Predictions of a model fitted to DFT for materials that may not exist (not first-principles results)

ML-r²SCAN gives Ga7Pd4Y3 (space group #12) a lowest plasmon of 14.0 eV.

ML-r²SCAN predicts that CuRhMgSi (space group #216) has a lowest plasmon of 17.5 eV.

ML-r²SCAN gives SmCuGa (space group Ibam) a lowest plasmon of 13.5 eV.

ML-r²SCAN gives Mg2ZrTiCd2Ge4 (space group Fm-3m) a lowest plasmon of 14.5 eV.

ML-r²SCAN predicts that CrW2Ta3 (space group #65) has a lowest plasmon of 21.9 eV.

ML-r²SCAN predicts that RhPdAl2 (space group Fm-3m) has a lowest plasmon of 19.4 eV.

ML-r²SCAN gives AgNb2Mg (space group #225) a lowest plasmon of 13.8 eV.

ML-r²SCAN gives PtFe14Ga10Mg4Ca7 (space group #194) a lowest plasmon of 13.5 eV.

ML-r²SCAN predicts that Ga14Zn2Sc21Y3 (space group #156) has a lowest plasmon of 14.0 eV.

ML-r²SCAN gives ZnCu3As2 (space group #139) a lowest plasmon of 16.1 eV.

ML-r²SCAN predicts that Zn2GaPdCa (space group #194) has a lowest plasmon of 12.3 eV.

ML-r²SCAN predicts that ordered Hf0.3Zr0.7 (space group #71) has a lowest plasmon of 12.8 eV.

ML-r²SCAN gives Ba4Ni3In (space group Pmm2) a lowest plasmon of 7.8 eV.

ML-r²SCAN gives Ti2MgY (space group #62) a lowest plasmon of 13.1 eV.

ML-r²SCAN gives Ga4Ir2FeMg (space group #194) a lowest plasmon of 17.8 eV.

ML-r²SCAN gives YAlSi (space group Cmcm) a lowest plasmon of 15.6 eV.

ML-r²SCAN gives CuPt2Nb (space group #123) a lowest plasmon of 15.1 eV.

ML-r²SCAN gives W5Zn (space group P-62m) a lowest plasmon of 20.3 eV.

ML-r²SCAN gives Zn3Ag2Sb8 (space group #65) a lowest plasmon of 13.8 eV.

ML-r²SCAN gives Au3Ni6In2Mn (space group #123) a lowest plasmon of 12.8 eV.

ML-r²SCAN predicts that Sn11Fe39GaIn2Al (space group #115) has a lowest plasmon of 17.0 eV.

ML-r²SCAN predicts that Ir5Zn2GaB2 (space group P4/mbm) has a lowest plasmon of 22.0 eV.

ML-r²SCAN gives Ba3PdZn (space group P42/ncm) a lowest plasmon of 7.3 eV.

ML-r²SCAN gives Rh3Pt10Y15La2 (space group #123) a lowest plasmon of 11.4 eV.